Values estimated by a neural network for possibly hypothetical materials:

Calculations on the (112) surface plane of HgGa$_{2}$Se$_{3}$ in Pmma with ML-r²SCAN+rVV10 yield a specific surface energy of 0.40 J/m2. Calculations on BaSrCuGa in R3m with ML-r²SCAN+rVV10 yield a compression modulus of 18.3 GPa. With ML-r²SCAN, we obtain for neutral $\mathrm{v_{Pb}}$ in Bi$_{7}$Pd$_{3}$Pt$_{2}$Pb in P$\bar{6}$ (Pb-rich) a defect formation enthalpy ΔH$_{f}$ of 0.98 eV. With ML-r²SCAN+rVV10, averaged at 300 K, we obtain for Na(O$_{2}$)F$_{2}$ in P$\bar{1}$ an avg. m$_{h}$* of 9.6 m₀.